Output of a DFT surrogate for possibly hypothetical materials

indium (001) [I4/mmm]/tantalum oxynitride (100) [P2₁/c] by ML-r2SCAN+rVV10 (remark: this method failed a lab check) → work of separation 0.72 J/m²
a-SiO₂/(Ta,Sn)Ox/a-HfO₂ (Ta:Sn = 75:25 in the interlayer) by ML-r2SCAN (remark: a learned potential made the glass; this method failed a lab check; the HfO2 is largely crystalline) → threshold shift -0.218 V